## C$_8$H$_{30}$N$_4$O$_{12}$P$_4$ (No. 2)
ML-r2SCAN results
total (electronic + ionic) dielectric constant: 4.66

## V$_4$ZnCuO$_{12}$ (No. 2)
ML-r2SCAN+U, with HSE06's ε∞ results
total (electronic + ionic) dielectric constant: 10.6

## Hg$_5$Ag$_3$Ca$_4$Cl$_{21}$ (No. 148)
ML-r2SCAN and r2SCAN+rVV10 results
total (electronic + ionic) dielectric constant: 9.1

## TlSb$_3$Se$_5$ (No. 2)
ML-r2SCAN+rVV10 results
total (electronic + ionic) dielectric constant: 53.6

## TaMg$_2$N$_3$ (No. 15)
ML-r2SCAN results
total (electronic + ionic) dielectric constant: 17.8

## Ag$_2$ZnSi$_2$O$_6$ (No. 148)
ML-r2SCAN results
total (electronic + ionic) dielectric constant: 9.5

## Y3NbO7 (Cmcm)
ML-r2SCAN results
total (electronic + ionic) dielectric constant: 52.7

## CoLiF$_4$ (No. 14)
ML-r2SCAN+U, with HSE06's ε∞ results
total (electronic + ionic) dielectric constant: 8.3

## Cs3Mo(O2)4 (I-42m)
ML-r2SCAN results
total (electronic + ionic) dielectric constant: 7.8

## Sr(OH)Br (strontium hydroxide bromide) (No. 12)
ML-r2SCAN results
total (electronic + ionic) dielectric constant: 6.7

## Li7AsN4 (P42/nmc)
ML-r2SCAN results
total (electronic + ionic) dielectric constant: 11.3

## Ga$_{14}$Sr$_{12}$O$_{33}$ (No. 1)
ML-PBE0 results
total (electronic + ionic) dielectric constant: 10.8

## Al$_3$Gd$_3$B$_4$Sb$_2$O$_{20}$ (No. 15)
ML-PBEsol results
total (electronic + ionic) dielectric constant: 13.8

## Ga$_2$TeSeO$_8$ (No. 19)
ML-r2SCAN+U and HSE06 results
total (electronic + ionic) dielectric constant: 11.5

## Pt$_3$ZnO$_7$ (No. 10)
ML-r2SCAN+U and HSE06 results
total (electronic + ionic) dielectric constant: 10.0

## TlIO4 (I41/a)
ML-r2SCAN results
total (electronic + ionic) dielectric constant: 14.1